# ML estimates for materials that may not exist

TlNpSnBr6 (P-31c, No. 163) by ML-r2SCAN+U => electron effective mass 17.9 m_0
Ca2Zn2As2O (I4/mmm) by ML-r2SCAN, without spin-orbit coupling, over all directions => electron effective mass 0.238 m_0
Ba2TaN3 (Cmce, No. 64) by ML-r2SCAN meta-GGA => electron effective mass 0.76 m_0
CsW(O2)F5 (Cm, No. 8) by ML-r2SCAN meta-GGA => electron effective mass 25.6 m_0
K2Ta2O3F6 (Pnma, No. 62) by ML-r2SCAN meta-GGA => electron effective mass 3.0 m_0
KRuHP3O10 (P-1, No. 2) by ML-r2SCAN+U => electron effective mass 17.6 m_0
Ba3LiCaAg4H24Rh3 (P-1, No. 2) by ML-r2SCAN meta-GGA => electron effective mass 0.88 m_0
BaCd(SO4)2 (R-3, No. 148) by ML-r2SCAN meta-GGA => electron effective mass 0.57 m_0
MoP2Se3S3 (Cc, No. 9), carriers: electrons by ML-HSE06 with spin-orbit coupling where it matters, over all directions => electron effective mass 1.88 m_0
K2BaV4O12 (P4/nbm, No. 125) by ML-r2SCAN meta-GGA => electron effective mass 10.0 m_0
YCuP2S6 (P21) by ML-HSE06 with spin-orbit coupling where it matters, over all directions => electron effective mass 1.29 m_0
Si14H10BrNSn (P-1) by ML-r2SCAN+rVV10 => electron effective mass 0.88 m_0
Ba3TiS5 (I4/mcm, No. 140) by ML-r2SCAN+rVV10 => electron effective mass 1.84 m_0
K2Rh2HfSe6 (C2/m) by ML-r2SCAN meta-GGA => electron effective mass 0.87 m_0
CsNaSnF6 (Pbcn, No. 60) by ML-r2SCAN meta-GGA => electron effective mass 0.69 m_0
Rb3Ca5MgPaO10 (C2/m, No. 12) by ML-r2SCAN meta-GGA => electron effective mass 6.7 m_0
CsMgCrF6 (P312, No. 149) by ML-r2SCAN+U => electron effective mass 20.6 m_0
Sr2YbTaO6 (P2_1/c, No. 14) by ML-r2SCAN meta-GGA => electron effective mass 29 m_0
Zn2Si2As3P (C2, No. 5) by ML-r2SCAN meta-GGA => electron effective mass 0.37 m_0
La4N2Se2Te (P2_1, No. 4) by ML-r2SCAN meta-GGA => electron effective mass 1.13 m_0
HgGaBr4 (P-1, No. 2) by ML-r2SCAN+rVV10 => electron effective mass 0.98 m_0
MgGaCrO4 (P4122) by ML-r2SCAN+U => electron effective mass 1.03 m_0
Ba2BiSbO6 (C2/m) by ML-r2SCAN meta-GGA => electron effective mass 0.40 m_0
KTlHgCl6 (P312, No. 149) by ML-r2SCAN+rVV10 => electron effective mass 0.86 m_0